AgF (silver monofluoride) (Fm-3m, No. 225) by ML-r2SCAN+rVV10 => ħω_p (intraband, unscreened) 1.3 eV
La3CaIr8 (R3m, No. 160) by ML-r2SCAN => net magnetization 0.04 T
Sn3Te4S2 (P-43m), Te on Sn's site by ML-r2SCAN+rVV10 with HSE06 band edges (remark: further charges may be stable) => charge-state transition level (0/−) under the CBM 0.1 eV
Ba2Sr4Ca3As3N3 (Imma) by ML-r2SCAN + SOC => r2SCAN-calculated gap including spin-orbit effects 0.9 eV
K2Ca4SnSe3S7 (P4/nmm, No. 129) by ML-r2SCAN+rVV10 => hole effective mass along the c axis 15 m₀
Mg2Zn3CoTe12 (P2/m, No. 10) by ML-r2SCAN+rVV10 => atomisation energy per atom including spin-orbit effects 2.6 eV atom⁻¹
BaGa2O4 (barium gallate) (Pnma, No. 62) by ML-r2SCAN => crystal density 6.6 g/cc
Rh2La9 (Pc, No. 7) by ML-r2SCAN => minimum unscreened plasma energy over polarizations 1.4 eV